Neural-network predictions for real and hypothetical materials (not first-principles results)

We ran ML-HSE06 on YPbTeSe (R3m) and found that its estimated Eg is 0.00 eV.
When monoclinic Gd(OH)S (P21/m, No. 11) is calculated with ML-r2SCAN (remark: without LO-TO splitting), the highest phonon wavenumber at q = 0 (without LO–TO splitting) is 3322 cm-1.
We ran ML-G0W0 with spin-orbit coupling on Ca5BeN4 (Pmmn) and found that its estimated Eg is 1.93 eV.
When tetragonal Cu2ZnIn (P4/mmm, No. 123) is calculated with ML-r2SCAN, the estimated Eg is 0.00 eV.
When F_i migration in monoclinic Sr3Al(CN2)2F5 (Cm, No. 8) (ion charge: -1, path: the easiest) is calculated with ML-HSE06 on a learned potential's paths, the Em is 0.28 eV.
When a Zr dopant on a Hf site in orthorhombic HfO2 (Pbca, No. 61) is calculated with ML-HSE06 (remark: further charges may be stable), the (0/-) charge transition level above the VBM is 5.71 eV.
We ran ML-HSE06 + spin-orbit coupling on Al0.3125Ga0.6875As0.0625P0.9375/Al0.875Ga0.125As on GaAs(001) (remark: this method failed a lab check) and found that its conduction band offset (second layer relative to the first layer) is 0.18 eV.
We ran ML-r2SCAN on Zr72Nb28 metallic glass (remark: a learned potential made the glass; the modulus is about 15% above a fully relaxed glass's) and found that its elastic modulus (E) is 67 GPa.